Estimated by a model fitted to DFT

{"compound": "diamond", "system": "nearest-neighbor pair of an extra, interstitial beryllium atom and substitutional germanium on the carbon sublattice", "method": "ML-HSE06", "complex binding energy with E_F at the valence band's top [eV]": -0.12}
{"compound": "2H-WSe2", "system": "complex of a vacant W site and interstitial Co", "method": "ML-estimated HSE06", "binding energy (positive if they attract) (v_W(-2) + Co_i(+1) → v_W–Co_i(-1)) [eV]": 1.5}